Rough figures, taken from calculations and perturbed at random

approximate HSE06 predicts that As at a C site next to a S_C substitution in C (space group Fd-3m) (remark: As_C–S_C(0) has rearranged away from the named sites; the host may rearrange around As_C–S_C(0)) has a reaction energy gain for As_C(0) + S_C(0) → As_C–S_C(0) of 2.79 eV.
approximate HSE06 gives substitutional Mg on the Zn sublattice paired with an O atom at an interstitial site in crystalline InGaZnO4, with Ga and Zn ordered in rows a +2/+1 ionization level above the VBM of 0.8 eV.